| Crystal | Theory | Remark | Result |
|---|---|---|---|
| amorphous La55Ni28Hf17 oxide | ML-r2SCAN with HSE06's shift | a learned potential made the glass; this method failed a lab check | estimated Tauc-plot optical bandgap 4.5 eV |
| interface between Mn3Re and a-HfSiO4 | ML-r2SCAN | a learned potential made the glass; this method failed a lab check | effective work function (EWF) 4.3 eV |